## amorphous Si98Ge2 oxide
ML-r2SCAN with HSE06's shift results
remark: a learned potential made the glass; this method failed a lab check
estimated optical gap E_opt from Tauc extrapolation: 7.5 eV

## a-SiAsTe (atomic ratio Si:As:Te = 20:41:39)
ML-r2SCAN with HSE06's shift results
remark: a learned potential made the glass; this method failed a lab check
estimated optical gap E_opt from Tauc extrapolation: 0.9 eV

## a-GeSbTe (atomic ratio Ge:Sb:Te = 17:16:67)
ML-r2SCAN with HSE06's shift results
remark: a learned potential made the glass; this method failed a lab check
estimated optical gap E_opt from Tauc extrapolation: 0.5 eV

## amorphous Sc44Hf29Al27 oxide
ML-r2SCAN with HSE06's shift results
remark: a learned potential made the glass; this method failed a lab check
estimated optical gap E_opt from Tauc extrapolation: 5.6 eV

## amorphous Lu81Al19 oxynitride with 39% N
ML-r2SCAN with HSE06's shift results
remark: a learned potential made the glass; this method failed a lab check
estimated optical gap E_opt from Tauc extrapolation: 3.4 eV

## a-SiPTeS (atomic ratio Si:P:Te:S = 8:7:34:51)
ML-r2SCAN with HSE06's shift results
remark: a learned potential made the glass; this method failed a lab check
estimated optical gap E_opt from Tauc extrapolation: 1.0 eV

## a-GeAsSe (atomic ratio Ge:As:Se = 8:23:69)
ML-r2SCAN with HSE06's shift results
remark: a learned potential made the glass; this method failed a lab check
estimated optical gap E_opt from Tauc extrapolation: 1.7 eV

## a-SbTeSe (atomic ratio Sb:Te:Se = 56:4:40)
ML-r2SCAN with HSE06's shift results
remark: a learned potential made the glass; this method failed a lab check
estimated optical gap E_opt from Tauc extrapolation: 0.6 eV